Properties predicted by machine learning (not simulated directly).

Sr3Bi2Ru12O36 in P-3m1 by ML-HSE => predicted band gap E_g 1.77 eV